{"formula": "RuB₂/InGaAs₂(110) interface", "xc": "ML-r2SCAN with HSE06 band edges", "remark": "this method failed a lab check", "electron Schottky barrier [eV]": -0.21}
{"formula": "WIr₃/Ge(110) interface", "xc": "ML-r2SCAN with HSE06 band edges", "remark": "this method failed a lab check", "electron Schottky barrier [eV]": 0.51}
{"formula": "RhTe/CdTe(110) interface", "xc": "ML-r2SCAN with HSE06 band edges", "remark": "this method failed a lab check", "electron Schottky barrier [eV]": 0.47}
{"formula": "Yb/c-BN(110) interface", "xc": "ML-r2SCAN with HSE06 band edges", "remark": "this method failed a lab check", "electron Schottky barrier [eV]": 2.35}
{"formula": "Ta₃B₄/AlN(0001̄) interface", "xc": "ML-r2SCAN with HSE06 band edges", "remark": "this method failed a lab check", "electron Schottky barrier [eV]": 2.17}
{"formula": "LaRu₂/ZnSe(001) interface", "xc": "ML-r2SCAN with HSE06 band edges", "remark": "this method failed a lab check", "electron Schottky barrier [eV]": 0.48}
{"formula": "NiZn/Ge(100) interface", "xc": "ML-r2SCAN with HSE06 band edges", "remark": "this method failed a lab check", "electron Schottky barrier [eV]": 0.53}
{"formula": "ScPt/4H-SiC(0001) interface", "xc": "ML-r2SCAN with HSE06 band edges", "remark": "this method failed a lab check", "electron Schottky barrier [eV]": 1.40}
{"formula": "Rh₂Sn/Si(111) interface, with Bi segregation", "xc": "ML-r2SCAN with HSE06 band edges", "remark": "this method failed a lab check", "electron Schottky barrier [eV]": 0.54}
{"formula": "W5Si3 on Si(110), with segregated Y", "xc": "ML-r2SCAN with HSE06 band edges", "remark": "this method failed a lab check", "electron Schottky barrier [eV]": 0.35}
{"formula": "PdGa₅/GaP(110) interface", "xc": "ML-r2SCAN with HSE06 band edges", "remark": "this method failed a lab check", "electron Schottky barrier [eV]": 1.42}
{"formula": "NbRh₃/Si(110) interface, with Sc segregation", "xc": "ML-r2SCAN with HSE06 band edges", "remark": "this method failed a lab check", "electron Schottky barrier [eV]": 0.58}
{"formula": "ScP/InP(100) interface", "xc": "ML-r2SCAN with HSE06 band edges", "remark": "this method failed a lab check", "electron Schottky barrier [eV]": 0.40}
{"formula": "VPt₂/CdZnTe₂(001) interface", "xc": "ML-r2SCAN with HSE06 band edges", "remark": "this method failed a lab check", "electron Schottky barrier [eV]": 0.86}
{"formula": "YPt₂/ZnO(101̄0) interface", "xc": "ML-r2SCAN with HSE06 band edges", "remark": "this method failed a lab check", "electron Schottky barrier [eV]": -0.21}
{"formula": "TaPd₂/ZnS(001) interface", "xc": "ML-r2SCAN with HSE06 band edges", "remark": "this method failed a lab check", "electron Schottky barrier [eV]": 1.24}
{"formula": "YPd₃/diamond(100) interface", "xc": "ML-r2SCAN with HSE06 band edges", "remark": "this method failed a lab check", "electron Schottky barrier [eV]": 4.38}
{"formula": "Mo₈P₅/InGaP₂(001) interface", "xc": "ML-r2SCAN with HSE06 band edges", "remark": "this method failed a lab check", "electron Schottky barrier [eV]": 0.87}
{"formula": "Nb₄N₅/Si(100) interface", "xc": "ML-r2SCAN with HSE06 band edges", "remark": "this method failed a lab check", "electron Schottky barrier [eV]": 0.59}
{"formula": "Pt₅Ga₃/SiGe(100) interface", "xc": "ML-r2SCAN with HSE06 band edges", "remark": "this method failed a lab check", "electron Schottky barrier [eV]": 0.82}
{"formula": "ScSe/GaAs(100) interface", "xc": "ML-r2SCAN with HSE06 band edges", "remark": "this method failed a lab check", "electron Schottky barrier [eV]": 0.68}
{"formula": "ScGe/CdS(0001) interface", "xc": "ML-r2SCAN with HSE06 band edges", "remark": "this method failed a lab check", "electron Schottky barrier [eV]": -0.35}
{"formula": "ZrVSi/ZnO(0001) interface", "xc": "ML-r2SCAN with HSE06 band edges", "remark": "this method failed a lab check", "electron Schottky barrier [eV]": -0.79}
{"formula": "Ni₄B₃/ZnO(0001) interface", "xc": "ML-r2SCAN with HSE06 band edges", "remark": "this method failed a lab check", "electron Schottky barrier [eV]": -0.31}
{"formula": "Pd₃B/GaAs(100) interface", "xc": "ML-r2SCAN with HSE06 band edges", "remark": "this method failed a lab check", "electron Schottky barrier [eV]": 0.72}
{"formula": "HfRu on Ge(001)", "xc": "ML-r2SCAN with HSE06 band edges", "remark": "this method failed a lab check", "electron Schottky barrier [eV]": 0.47}
{"formula": "ErPt₂/6H-SiC(0001) interface", "xc": "ML-r2SCAN with HSE06 band edges", "remark": "this method failed a lab check; 4f levels left out", "electron Schottky barrier [eV]": 1.42}
{"formula": "PdIn/Si(100) interface, with In segregation", "xc": "ML-r2SCAN with HSE06 band edges", "remark": "this method failed a lab check", "electron Schottky barrier [eV]": 0.63}
{"formula": "TaNi₂Ga/Ga₂AsSb(001) interface", "xc": "ML-r2SCAN with HSE06 band edges", "remark": "this method failed a lab check", "electron Schottky barrier [eV]": 0.09}
{"formula": "Yb/AlN(0001) interface", "xc": "ML-r2SCAN with HSE06 band edges", "remark": "this method failed a lab check", "electron Schottky barrier [eV]": 2.25}
{"formula": "Pd₃Pb/F-terminated diamond(111) interface", "xc": "ML-r2SCAN with HSE06 band edges", "remark": "this method failed a lab check", "electron Schottky barrier [eV]": 0.89}
{"formula": "Y₂In/ZnO(0001̄) interface", "xc": "ML-r2SCAN with HSE06 band edges", "remark": "this method failed a lab check", "electron Schottky barrier [eV]": -0.05}